We used a machine-learned model to estimate what the named method would give for every value below; these are not calculations or measurements. Some random noise has been added.

The surrogate r2SCAN relaxed adhesion energy (work per area to split the interface, minimized over which surface keeps the impurity) for wurtzite-type ZnO(10-10) coated with Sb(0001), with F at a dose of 6.0e14 cm^-2 at the boundary (remark: not checked against measurements) is 0.9 J/m2.
Within the surrogate r2SCAN approximation, the energy of segregation (dopant at the optimal interface site minus dopant in the semiconductor) for one Te atom in place of a host Si atom at the interface of SiGe(001) with an overlayer of ErGa2 (remark: an idealized interface) takes the value about -1.82 eV.
The surrogate HSE06 prediction for the binding energy (energy released when two neutral defects form a neutral pair) of β-Ga2O3 containing N at a site normally held by O and Zn on the Ga sublattice as nearest neighbours is 1.23 eV.
At the surrogate r2SCAN level, the work of separation (relaxed, with the impurity staying on whichever surface gives the lower energy) for the Cu(111)/Nb2C(01-11) (anti-CdI2 structure) stack with 4.2e14 atoms/cm² of Zr between the layers (remark: not checked against measurements) is 2.9 J/m².
The surrogate HSE06 data give the binding energy (cost of moving the two defects far apart, all species neutral) for Sb substituting for S and one Re atom in place of a host Mo atom on neighbouring sites in monolayer MoS2 as 1.4 eV.
With the surrogate HSE06 functional, the binding energy (separated minus paired, all defects neutral) for the 1NN complex of an extra Nb atom between lattice sites with S occupying one Si site in SiGe (F-43m) works out to 1.17 eV.
Next is one Bi atom in place of a host N atom with the Ag interstitial as its nearest neighbour in β-Si3N4, where surrogate HSE06 puts the pair stabilization energy (energy saved by combining two neutral defects into a neutral complex) at -0.6 eV.
What does surrogate r2SCAN give for the work of separation of Ru(0001) on BaO-ended cubic perovskite-type BaSnO3(001) with F impurities at 9.8e14 cm⁻² trapped beneath the film (remark: not checked against measurements)? about 1.24 J/m2.
Result for an interstitial Al atom at the interface of Si(001) with an overlayer of amorphous Al0.6Si0.4O1.7 (remark: an idealized interface; a learned potential made the glass), surrogate r2SCAN level, interfacial segregation energy: about -0.9 eV.
As for a vacancy decorated with four P on adjacent substitutional sites in germanium with the Pt_i defect attached (remark: all defects neutral), the incremental interstitial binding energy with surrogate HSE06 comes out at 3.70 eV.
When the 1NN complex of C substituting for Al with an extra Co atom between lattice sites in AlN (P63mc) (remark: all defects neutral) is treated with surrogate HSE06, the pairwise binding energy is about 3.0 eV.
Checked the surrogate HSE06 total binding energy for the vacancy-dopant cluster SbAs3V in Ge (remark: all defects neutral) and got about 6.13 eV.
Method: surrogate HSE06; property: interstitial detachment energy (cost of moving the added interstitial far from the cluster, all species neutral); structure: N at an interstitial site added to a single P4V defect in Ge; value: about 1.45 eV.
Modelling the 1NN complex of substitutional Nb on the Ge site with a substitutional Cu atom in Ge with surrogate HSE06, one finds that the pair dissociation energy (energy needed to split the neutral pair into isolated neutral defects) is about 1.74 eV.
What does surrogate r2SCAN give for the interfacial dopant segregation energy of substitutional Se at the interface between Al and Ge(111) (remark: an idealized interface)? -2.8 eV.
Evaluating the neutral-pair binding energy for a pair of adjacent defects in GaAs (F-43m) comprising one Fe atom in an interstitial position and the N_As substitutional defect with surrogate HSE06 gives 0.99 eV.
